Machine-learning estimates, not calculations

Task: estimate the ML-r²SCAN+rVV10 result for orthorhombic Si₂N₂O(010) with a fcc Co(100) overlayer (remark: this method failed a lab check: work of separation).
Answer: work of separation W_sep 2.3 J/m2

Q: What does ML-r²SCAN+rVV10 give for cubic ScSb(100) with a fcc Co(111) overlayer?
A: The work of separation W_sep is 2.3 J/m2.

Task: estimate the ML-r²SCAN+rVV10 result for cubic Si(110) with a tetragonal BaSrTi₂O₆(100) [perovskite (110)] overlayer.
Answer: work of separation W_sep 1.9 J/m2

Q: What does ML-r²SCAN+rVV10 give for cubic GaSb(110) with a tetragonal ZrSiSe(001) overlayer (remark: this method failed a lab check: work of separation)?
A: The work of separation W_sep is 0.2 J/m2.

Q: What does ML-r²SCAN+rVV10 give for cubic BaZrO₃(100) with a cubic LaS(100) overlayer (remark: this method failed a lab check: work of separation)?
A: The work of separation W_sep is 1.7 J/m2.

Task: estimate the ML-r²SCAN+rVV10 result for orthorhombic Mo₂C(010) with a rhombohedral Bi(011̄5) overlayer.
Answer: work of separation W_sep 2.2 J/m2

Q: What does ML-r²SCAN+rVV10 give for bcc W(100) with a D03 LaMg₃(110) overlayer?
A: The work of separation W_sep is 3.3 J/m2.

Q: What does ML-r²SCAN+rVV10 give for cubic Si(110) with a monoclinic Sr₂Ru₃O₁₀(101̄) overlayer (remark: this method failed a lab check: work of separation)?
A: The work of separation W_sep is 3.4 J/m2.

Task: estimate the ML-r²SCAN+rVV10 result for rhombohedral Bi₄Te₃(101̄4) with a β-Mo₂N(100) overlayer (remark: this method failed a lab check: work of separation).
Answer: work of separation W_sep 1.5 J/m2

Q: What does ML-r²SCAN+rVV10 give for monoclinic SrAl₄O₇(100) with a hexagonal Mo₂GaC(0001) overlayer (remark: this method failed a lab check: work of separation)?
A: The work of separation W_sep is 1.8 J/m2.

Task: estimate the ML-r²SCAN+rVV10 result for I-42m Zr3GeO8(001) on Pa-3 MgTe2(100).
Answer: work of separation W_sep 0.8 J/m2

Task: estimate the ML-r²SCAN+rVV10 result for hexagonal Pt₂B(0001) with a cubic NiAl(110) overlayer.
Answer: work of separation W_sep 4 J/m2

Q: What does ML-r²SCAN+rVV10 give for Cu(001) on top of C54-structured TiSi₂(111) (remark: this method has passed no lab check, and failed one on pairs that react)?
A: The work of separation W_sep is 2.9 J/m2.

Task: estimate the ML-r²SCAN+rVV10 result for Fm-3m CaSe(100) on R-3m TlBiS2(10-14).
Answer: work of separation W_sep 1 J/m2

Q: What does ML-r²SCAN+rVV10 give for ferroelectric orthorhombic HfO₂(100) with a fcc Pt(110) overlayer (remark: this method failed a lab check: work of separation)?
A: The work of separation W_sep is 1.6 J/m2.

Task: estimate the ML-r²SCAN+rVV10 result for hexagonal NbAu₂(101̄1) with a cubic FeNi₃(110) overlayer.
Answer: work of separation W_sep 3.9 J/m2

Task: estimate the ML-r²SCAN+rVV10 result for tetragonal AlGaAs₂(112) [zincblende (110)] with a tetragonal CdSnP₂(110) overlayer.
Answer: work of separation W_sep 1.7 J/m2

Q: What does ML-r²SCAN+rVV10 give for hexagonal BaAg₅(112̄1) with a hexagonal Ti₂AlC(0001) overlayer?
A: The work of separation W_sep is 2.7 J/m2.

Task: estimate the ML-r²SCAN+rVV10 result for P63/mmc Zr(0001) on Pnma NiGe(001).
Answer: work of separation W_sep 4.2 J/m2

Q: What does ML-r²SCAN+rVV10 give for Ag(111) on CaTiO3(100) (orthorhombic perovskite structure) (remark: this method failed a lab check: a work of adhesion's change between two substrates)?
A: The work of separation W_sep is 0.7 J/m2.

Task: estimate the ML-r²SCAN+rVV10 result for Ba(110) on VSi-ended V3Si(001) (A15 structure) (remark: this method has passed no lab check, and failed one on pairs that react).
Answer: work of separation W_sep 2 J/m2

Q: What does ML-r²SCAN+rVV10 give for Fm-3m CoSi2(110) on Fm-3m Pb(110)?
A: The work of separation W_sep is 1.7 J/m2.

Task: estimate the ML-r²SCAN+rVV10 result for tetragonal PdSe(100) with a hexagonal CaAgP(0001) overlayer.
Answer: work of separation W_sep 1.6 J/m2

Q: What does ML-r²SCAN+rVV10 give for half-Heusler ThNiSn(110) with a monoclinic ZrTe₃(101̄) overlayer (remark: this method failed a lab check: work of separation)?
A: The work of separation W_sep is 1.8 J/m2.

Q: What does ML-r²SCAN+rVV10 give for tetragonal TaP(103) with a L12 VRh₃(100) overlayer?
A: The work of separation W_sep is 4.3 J/m2.

Task: estimate the ML-r²SCAN+rVV10 result for Pm-3m ThRh3(100) on Fm-3m Li2O(111) (remark: this method failed a lab check: work of separation).
Answer: work of separation W_sep 1.1 J/m2

Task: estimate the ML-r²SCAN+rVV10 result for pyrite-type PtAs₂(110) with a fcc Co(110) overlayer (remark: this method failed a lab check: work of separation).
Answer: work of separation W_sep 2.9 J/m2

Q: What does ML-r²SCAN+rVV10 give for P63/mmc Os(0001) on P-43m Cu3NbS4(110) (remark: this method failed a lab check: work of separation)?
A: The work of separation W_sep is 1.7 J/m2.

Task: estimate the ML-r²SCAN+rVV10 result for tetragonal Sr₄As₂O(101) with a cubic MgSe₂(100) overlayer.
Answer: work of separation W_sep 0.9 J/m2

Q: What does ML-r²SCAN+rVV10 give for cubic YMg(100) with a monoclinic ZrTe₃(101̄) overlayer?
A: The work of separation W_sep is 3.1 J/m2.

Task: estimate the ML-r²SCAN+rVV10 result for grossite CaAl₄O₇(100) with a bcc Nb(111) overlayer (remark: this method failed a lab check: work of separation).
Answer: work of separation W_sep 1.4 J/m2

Task: estimate the ML-r²SCAN+rVV10 result for vacancy-ordered double perovskite Cs₂ZrCl₆(100) with a hexagonal NdGa₂(0001) overlayer (remark: this method failed a lab check: work of separation).
Answer: work of separation W_sep 0.4 J/m2